Surrogate-model predictions for possibly hypothetical materials.

Q: What does ML-r²SCAN+rVV10 with HSE06 band edges give for interstitial F in MgAl2Se4 (space group R-3m) (in the growth that favours it most) (remark: further charges may be stable)?
A: The defect formation energy E^f for a mid-gap Fermi level is 0.95 eV.

Q: What does ML-HSE06 give for F1 N4 Ti4 (space group No. 139)?
A: The predicted VBM–CBM gap is 0.00 eV.